Estimated by a model fitted to DFT

Task: estimate the ML-predicted r2SCAN+rVV10 result for PtCoO$_{2}$(01$\bar{1}$2) on Ge$_{2}$ON$_{2}$(100) (remark: this method failed a lab check: work of separation).
Answer: work of separation 1.63 J/m²

Q: What does ML-predicted r2SCAN+rVV10 give for F-43m AlAs(110) on Pnma CaZrO3(100)?
A: The work of separation is 1.95 J/m².

Task: estimate the ML-predicted r2SCAN+rVV10 result for AgYTe$_{2}$(001) on rubidium chloride (100).
Answer: work of separation 0.31 J/m²

Q: What does ML-predicted r2SCAN+rVV10 give for Pm-3m MgAu(100) on P2/c MgWO4(11-1) (remark: this method failed a lab check: work of separation)?
A: The work of separation is 1.38 J/m².

Task: estimate the ML-predicted r2SCAN+rVV10 result for beryllium(0001) on RuAl$_{2}$(001) (remark: this method failed a lab check: work of separation).
Answer: work of separation 3.14 J/m²

Q: What does ML-predicted r2SCAN+rVV10 give for aluminum fluoride (0001) on SrCaGe(001)?
A: The work of separation is 1.62 J/m².

Task: estimate the ML-predicted r2SCAN+rVV10 result for PdHg(110) on Ba$_{3}$As$_{2}$O$_{8}$(0001) (remark: this method failed a lab check: work of separation).
Answer: work of separation 0.4 J/m²

Task: estimate the ML-predicted r2SCAN+rVV10 result for Pm-3n W(110) on Im-3m Ta(110).
Answer: work of separation 5.16 J/m²

Q: What does ML-predicted r2SCAN+rVV10 give for Re(0001) on B-ended AlB2(0001) (aluminium diboride structure) (remark: this method has passed no lab check, and failed one on pairs that react)?
A: The work of separation is 4.33 J/m².

Q: What does ML-predicted r2SCAN+rVV10 give for Nb$_{2}$B$_{3}$(010) on aluminum diboride (0001)?
A: The work of separation is 4.7 J/m².

Q: What does ML-predicted r2SCAN+rVV10 give for C2/c BiO2(100) on P42/nmc HfO2(100)?
A: The work of separation is 1.16 J/m².

Q: What does ML-predicted r2SCAN+rVV10 give for KHoS$_{2}$(10$\bar{1}$4) on silver aluminate (10$\bar{1}$0)?
A: The work of separation is 0.77 J/m².

Task: estimate the ML-predicted r2SCAN+rVV10 result for PdCu$_{3}$(110) on δ-NbN(100).
Answer: work of separation 2.16 J/m²

Q: What does ML-predicted r2SCAN+rVV10 give for lead(001) in contact with zirconia(001) (baddeleyite structure) (remark: this method failed a lab check: a work of adhesion's change between two substrates)?
A: The work of separation is 0.47 J/m².

Task: estimate the ML-predicted r2SCAN+rVV10 result for titanium diselenide (0001) on Ba$_{3}$P$_{2}$O$_{8}$(0001) (remark: this method failed a lab check: work of separation).
Answer: work of separation 0.3 J/m²

Q: What does ML-predicted r2SCAN+rVV10 give for P6222 NbSi2(10-10) on P63/mmc Re(0001)?
A: The work of separation is 4.36 J/m².

Q: What does ML-predicted r2SCAN+rVV10 give for platinum manganese (101) on niobium pentoxide (100) (remark: this method failed a lab check: work of separation)?
A: The work of separation is 1.4 J/m².

Q: What does ML-predicted r2SCAN+rVV10 give for Fm-3m Co2MnGe(100) on R-3m Ba3Nb2O8(01-12) (remark: this method failed a lab check: work of separation)?
A: The work of separation is 1.01 J/m².

Q: What does ML-predicted r2SCAN+rVV10 give for YPt$_{2}$(111) on ZrIr$_{3}$(111)?
A: The work of separation is 4.13 J/m².

Q: What does ML-predicted r2SCAN+rVV10 give for calcium(111) in contact with Zr-terminated zirconium tin carbide (0001) (211 MAX type) (remark: this method has passed no lab check, and failed one on pairs that react)?
A: The work of separation is 2.02 J/m².

Q: What does ML-predicted r2SCAN+rVV10 give for P42/mnm GeO2(100) on P212121 BaGeO3(001)?
A: The work of separation is 1.03 J/m².

Task: estimate the ML-predicted r2SCAN+rVV10 result for Co$_{2}$Al$_{9}$(001) on Ba$_{2}$ZrO$_{4}$(001) (remark: this method failed a lab check: work of separation).
Answer: work of separation 1.48 J/m²

Task: estimate the ML-predicted r2SCAN+rVV10 result for holmium arsenide (100) on tetragonal lead titanate (100) (remark: this method failed a lab check: work of separation).
Answer: work of separation 2.04 J/m²

Q: What does ML-predicted r2SCAN+rVV10 give for Fm-3m LaTe(100) on Pnnm RuAs2(101) (remark: this method failed a lab check: work of separation)?
A: The work of separation is 2.09 J/m².